Surrogate-model predictions

According to ML-hybrid DFT (HSE06), the (Li_i + P_Si) complex in quartz (silicon dioxide) (#154) (remark: shallow levels aren't counted) has a (0/2-) transition level above the valence band of 7.59 eV.

According to estimated hybrid DFT (HSE06), the (F_i + Fe_Ga) complex in monoclinic gallia (remark: shallow levels aren't counted) has a (1+/0) donor level above the valence band of 0.67 eV.

At the estimated hybrid DFT (HSE06) level, the (Co_i + Si_Hf) complex in hafnium zirconate (#7) (chemically ordered alloy) (remark: shallow levels aren't counted) shows a (4+/3+) transition level above the valence band of 0.81 eV.

According to ML-predicted hybrid DFT (HSE06), the (N_i + Sc_Si) complex in 4H-carborundum (remark: shallow levels aren't counted) has a (0/1-) acceptor level above the valence band of 1.58 eV.

At the ML-estimated hybrid DFT (HSE06) level, the (Sc_Hf + Cu_Hf) complex in ferroelectric orthorhombic hafnium dioxide (remark: shallow levels aren't counted) shows a (2-/3-) triple acceptor level above the valence band of 2.07 eV.

At the ML-hybrid DFT (HSE06) level, Mo on Si's site next to interstitial Cu in Si2N2O (Cmc21) (remark: shallow levels aren't counted) shows a (2-/3-) triple acceptor level above the valence band of 6.48 eV.

At the ML-predicted hybrid DFT (HSE06) level, Mg on Al's site next to interstitial Cl in θ-Al2O3 (C2/m) (remark: shallow levels aren't counted) shows a (2+/1+) double donor level above the valence band of 0.15 eV.

At the ML-estimated hybrid DFT (HSE06) level, the (Y_Al + O_N) complex in wurtzite aluminium nitride (#186) (remark: shallow levels aren't counted) shows a (0/1-) acceptor level above the valence band of 4.95 eV.

At the ML-estimated hybrid DFT (HSE06) level, interstitial Cl next to interstitial Mn in diamond cubic Si (Fd-3m) (remark: shallow levels aren't counted) shows a (2+/1+) double donor level above the valence band of 0.51 eV.

At the surrogate hybrid DFT (HSE06) level, the (Nb_Ga + Hf_Ga) complex in wurtzite gallium(III) nitride (remark: shallow levels aren't counted) shows a (3+/2+) triple donor level above the valence band of 1.56 eV.

According to ML-estimated hybrid DFT (HSE06), the (W_La + Al_La) complex in A-type lanthanum(III) oxide (remark: shallow levels aren't counted) has a (2+/1+) double donor level above the valence band of 3.02 eV.